Approximate values from a learned model for known or invented materials (not simulated directly)

rhombohedral MnEr2Na4Cl12 (R-3m, rhombohedral)
functional: ML-r²SCAN+U+rVV10 and HSE06
low-frequency dielectric constant: 6.02

tetragonal MnNaF4 (I4/mcm, tetragonal)
functional: ML-r²SCAN+U
electron effective mass m*: 7.1 m_0

WO3(001)/cubic CdS(100) heterojunction
functional: ML-r²SCAN+rVV10 with HSE06 band edges
valence-band edge of WO3 above that of CdS: -1.64 eV

BaxCa1−xHfO3 (x = 0.5)/SrxPb1−xSnO3 (x = 0.5) heterojunction, coherently strained to (001)-oriented BaTiO3
functional: an ML model of a dielectric-dependent hybrid + spin-orbit coupling
remark: this method failed a lab check
conduction-band edge of Sr0.5Pb0.5SnO3 above that of Ba0.5Ca0.5HfO3: -1.76 eV

trigonal K3I2Br (P-3m1, trigonal), (0001) face
functional: ML-r²SCAN+rVV10
surface energy γ: 0.20 J/m²

(SiO2)0.723(TiO2)0.23(Y2O3)0.047 glass
functional: ML-r²SCAN with HSE06's shift
remark: a learned potential made the glass; this method failed a lab check
predicted optical band gap (Tauc): 4.73 eV

MgBe2S3 (Cc), neutral S vacancy, S-rich
functional: ML-HSE06
energy of formation: 4.75 eV

trigonal diyttrium dioxide sulfide (P-3m1, trigonal), lead dopant on an yttrium site, under the most favorable growth conditions for the defect
functional: ML-r²SCAN with HSE06 band edges
remark: further charges may be stable
defect formation energy with EF halfway between the VBM and CBM: 1.05 eV